Task: estimate the ML-r2SCAN+rVV10 result for Zn(0001)/Zr-terminated SrZrO3(010) (remark: this method failed a lab check).
Answer: work of separation W_sep 0.8 J/m^2